Estimates for ideal, clean interfaces

| crystal | method | remark | work of separation [J/m²] |
|---|---|---|---|
| Cmcm HfGe2(010) on Fm-3m ThN(100) | ML-r²SCAN+rVV10 | - | 3.2 |
| BeSe(110) [F4̄3m] covered by Ti₂GaN(0001) [P6₃/mmc] | ML-r²SCAN+rVV10 | this method failed a lab check: work of separation | 2.4 |
| Fm-3m Pt(110) on I-42d CuGaSe2(101) | ML-r²SCAN+rVV10 | this method failed a lab check: work of separation | 2 |
| Co(110) [Fm3̄m] covered by Bi₂Ru₂O₇(100) [Fd3̄m] | ML-r²SCAN+rVV10 | - | 2.3 |
| TiGe₂(010) [Fddd] covered by TbZn(110) [Pm3̄m] | ML-r²SCAN+rVV10 | - | 2.3 |
| Fm-3m Co2MnGa(110) on P4/mmm Sr2Nb5O9(001) | ML-r²SCAN+rVV10 | - | 1.8 |
| P-4m2 InGaAs2(001) [zincblende (100)] on C2/c Ba2ZnO3(001) | ML-r²SCAN+rVV10 | - | 1.2 |
| RbYS₂(101̄4) [R3̄m] covered by KDyS₂(101̄4) [R3̄m] | ML-r²SCAN+rVV10 | - | 1.1 |